Estimates, from a fitted model

# ML-estimated resistivity [μΩ cm]; ML-estimated atomic volume Ω [Å³]
SbGe (Fm$\bar{3}$m) 19.2 24.1
Pd$_{3}$PrSi 66 17.45
GdNi$_{3}$B 52 12.67
CdPt3Sm 42.2 18.56
Mo0.9Ta0.1 7.4 15.72
CeTe$_{4}$Pd$_{3}$ 102 24.0
NaPt$_{2}$As$_{2}$ 62 18.68
Pr(Zn3Ni)4 (Im-3) 26.8 14.71
CsOs$_{1.92}$Nb$_{0.08}$O$_{6}$ (Fd$\bar{3}$m) 521 14.85
TaS 45.1 15.57
FeRhO$_{2}$ 18.3 11.26
Mg2NiIr5C2 67 12.66
Ca$_{2}$Os$_{2}$Se$_{7}$ 298 22.5
NiFe$_{1.93}$Co$_{0.07}$As$_{2}$ 162 13.45
B$_{2}$CeRh 92 13.36
SrGe$_{2}$Ir$_{2}$ 32.3 18.74
K(EuO)$_{2}$ 171 22.2
Ir$_{3}$As 79 14.39
NbGeAs 313 16.82
TmCr$_{2}$Si$_{2}$ (I4/mmm) 74 15.91
TmMnB$_{4}$ 54 9.43
ScMn$_{6}$Ge$_{5}$Ga 137 14.50
Co$_{3}$N 95 9.86
Be$_{13}$Ti 14.9 8.65